a-Si₀.₁N₀.₀₉O₀.₈₁ (density 3.096 g/cm³)
functional: ML-r2SCAN+rVV10
remark: a learned potential made the glass
formation energy: -0.7 eV/atom

a-Ge (density 3.254 g/cm³)
functional: ML-r2SCAN+rVV10
remark: a learned potential made the glass
formation energy: 0.4 eV/atom

a-Al₀.₈₃H₀.₁₇ (density 2.199 g/cm³)
functional: ML-r2SCAN+rVV10
remark: a learned potential made the glass
formation energy: 0.1 eV/atom

a-Sn₀.₇₇In₀.₁₈Zr₀.₀₅O₁.₉₁
functional: ML-r2SCAN+rVV10
remark: a learned potential made the glass
formation energy: -1.8 eV/atom